Estimated by a model fitted to DFT

According to estimated HSE06, the Cu_Hf-H_i complex in monoclinic HfO2 (remark: shallow levels aren't counted) has a 0/-1 thermodynamic level below the CBM of 4.01 eV.
At the ML-estimated HSE06 level, Be on Si's site next to Zn on C's site in 4H-SiC shows a binding energy of the neutral pair of 3.21 eV.
According to estimated HSE06, the interstitial Mo atom [+1] in Al2O3 (θ-phase) has an energy barrier for diffusion (excluding formation) of 0.62 eV.
At the ML-predicted HSE06 level, substitutional potassium on the aluminum sublattice next to zirconium at an aluminum site in wurtzite AlN [P63mc] shows an association energy for K_Al(-1) + Zr_Al(+1) → K_Al–Zr_Al(0) of 0.83 eV.